{"formula": "CaIrBi", "sg": "P-62m", "case": "(10-10) surface", "xc": "ML-RPBE", "adsorption energy of O by RPBE [eV]": -0.4}
{"formula": "tetragonal BeIn2S4(110) surface", "sg": "#82", "xc": "ML-BEEF-vdW, on RPBE's structures", "adsorption energy of N by BEEF-vdW [eV]": 1.6}
{"formula": "trigonal In3Co8Ge9Ru4(0001) surface", "sg": "#162", "xc": "ML-BEEF-vdW, on RPBE's structures", "adsorption energy of S by BEEF-vdW [eV]": -0.6}
{"formula": "RbRhPb4", "sg": "P3", "case": "(0001) surface", "xc": "ML-DFT-r2SCAN", "adsorption energy of NH3 by r2SCAN [eV]": -0.5}
{"formula": "monoclinic CaSc7FePd3(120) surface", "sg": "#3", "xc": "ML-DFT-r2SCAN", "adsorption energy of H by r2SCAN [eV]": -1.1}
{"formula": "orthorhombic La2CoCuSn2(010) surface", "sg": "#26", "xc": "ML-RPBE", "adsorption energy of H by RPBE [eV]": -0.6}
{"formula": "monoclinic NaZr2Te4(111) surface", "sg": "#10", "xc": "an ML model of the study of adsorption in HSE06 (starting from r2SCAN's structures)", "adsorption energy of H by HSE06 [eV]": 0.4}
{"formula": "Hf4Ir6Pd3PtAu2", "sg": "F-43m", "case": "(311) surface", "xc": "ML-RPBE", "adsorption energy of OH by RPBE [eV]": -1.1}
{"formula": "WC", "sg": "P-6m2", "case": "(10-10) surface", "xc": "ML-RPBE", "adsorption energy of H by RPBE [eV]": -1.3}
{"formula": "BaSc2Ta4Cu2C10", "sg": "P4/mmm", "case": "(102) surface", "xc": "an ML model of the study of adsorption in HSE06 (starting from r2SCAN's structures)", "adsorption energy of O by HSE06 [eV]": -1.6}
{"formula": "CeLi3Te3", "sg": "R-3", "case": "(01-12) surface", "xc": "an ML model of the study of adsorption in HSE06 (starting from r2SCAN's structures)", "adsorption energy of N by HSE06 [eV]": 1.1}
{"formula": "trigonal Sn2Te(10-10) surface", "sg": "#164", "xc": "ML-RPBE", "adsorption energy of COOH by RPBE [eV]": 0.2}
{"formula": "orthorhombic Mg2CrB6(041) surface", "sg": "#55", "xc": "ML-RPBE", "adsorption energy of N by RPBE [eV]": -1.1}
{"formula": "orthorhombic Co4Cu6Ni3Ir2Rh3(001) surface", "sg": "#65", "xc": "an ML model of the study of adsorption in HSE06 (starting from r2SCAN's structures)", "adsorption energy of H by HSE06 [eV]": -0.6}
{"formula": "Sc5Ru4Ga", "sg": "P4/mmm", "case": "(001) surface", "xc": "an ML model of the study of adsorption in HSE06 (starting from r2SCAN's structures)", "adsorption energy of OH by HSE06 [eV]": -1.8}
{"formula": "cubic MnPt12(100) surface", "sg": "#204", "xc": "an ML model of the study of adsorption in HSE06+D4 (starting from r2SCAN's structures)", "adsorption energy of H by HSE06+D4 [eV]": -0.9}
{"formula": "orthorhombic CuAl3(101) surface", "sg": "#62", "xc": "ML-DFT-r2SCAN", "adsorption energy of F by r2SCAN [eV]": -2.0}
{"formula": "NbOsSb", "sg": "P-62m", "case": "(21-30) surface", "xc": "an ML model of the study of adsorption in HSE06+D4 (starting from r2SCAN+rVV10's structures)", "adsorption energy of CO by HSE06+D4 [eV]": -2.5}
{"formula": "tetragonal CaCo2PdIr9Sn3(104) surface", "sg": "#123", "xc": "ML-BEEF-vdW, on RPBE's structures", "adsorption energy of COOH by BEEF-vdW [eV]": -1.4}
{"formula": "tetragonal Cu4Pd(121) surface", "sg": "#87", "xc": "ML-BEEF-vdW, on RPBE's structures", "adsorption energy of Cl by BEEF-vdW [eV]": -0.9}
{"formula": "Dy3Ni4Ge4", "sg": "Immm", "case": "(103) surface", "xc": "ML-RPBE", "adsorption energy of N by RPBE [eV]": -0.3}
{"formula": "Ta4VFe3", "sg": "Pmmm", "case": "(101) surface", "xc": "ML-RPBE", "adsorption energy of Cl by RPBE [eV]": -2.1}
{"formula": "Ru3Se3Cl", "sg": "R-3", "case": "(10-11) surface", "xc": "an ML model of the study of adsorption in HSE06 (starting from r2SCAN's structures)", "adsorption energy of OH by HSE06 [eV]": 0.4}
{"formula": "orthorhombic Co2SnO4(001) surface", "sg": "#74", "xc": "ML-RPBE", "adsorption energy of O by RPBE [eV]": 1.7}